ZnCd2H6S6 (Pnnm) by ML-HSE => predicted band gap 3.70 eV
melt-quenched amorphous Si-P-Bi-O (cation ratio Si:P:Bi = 81:10:9) by ML-r2SCAN+rVV10 (remark: a learned potential made the glass) => Young's modulus 59 GPa
YZn3 on c-BN(001) by ML-r²SCAN => interface energy 3.27 J/m²
Y18Al9ZnPd2 (P4/mmm) by ML-r²SCAN => resistivity at 300 K 135 μΩ cm
hexagonal SrAs(10-10)/orthorhombic TaVO5(010) interface by ML-r2SCAN+rVV10 with HSE06 band edges => valence offset (film less substrate) 3.15 eV
SrCuTeF (P4/nmm), gallium dopant on a strontium site by ML-r2SCAN with HSE06 band edges (remark: further charges may be stable) => transition level above valence band (0/-1) 0.54 eV
Ba3LaBeSi4Ni3 (P-42m) by ML-r²SCAN => shear modulus 24.1 GPa
Nd2Re3B6(110) slab (C2/c) by ML-r²SCAN => surface energy 2.06 J/m²